Estimates from a network trained on simulations for materials that may not exist (not first-principles results).

ML-r2SCAN+rVV10 predicts that the Cd–Li antisite pair in Ag2B2Cd3Li6Pb3Te16 (space group P-1) (charge: 0) has a swap energy ΔE_swap for two nearby atoms of 0.05 eV. ML-r2SCAN+rVV10 with HSE06 band edges predicts that the YAlO3(010)/Mg(0001) interface has an n-type SBH of 2.99 eV. ML-r2SCAN+rVV10 gives KRbTe3Zr (space group C2/m) a total (electronic + ionic) dielectric constant of 12.6. ML-r2SCAN gives Ba3Nb2O9Pd (space group P1) a total (electronic + ionic) dielectric constant of 45.6. ML-PBEsol+U predicts that Si3MoW2O12 (space group R3c) has a total (electronic + ionic) dielectric constant of 8.7. ML-r2SCAN predicts that Li3Mg6N5Zr2 (space group P63/mmc) has a plasma frequency of 3.32 eV. ML-r2SCAN predicts that Ca2Ge3O8 (space group P4332) (remark: without LO-TO splitting) has a highest optical phonon frequency at Γ of 771 cm⁻¹. ML-RPBE predicts that an Al2CO12Sr2Ta2(321) slab (space group P1) has an O adsorption energy (RPBE) of 1.96 eV.